These calculated values have been blurred a little, so none is exact

monoclinic hafnium(IV) oxide, Ta_Hf-Mg_Hf associate
functional: approximate HSE06
charge-state transition level (-/2-) referenced to the VBM: 5.17 eV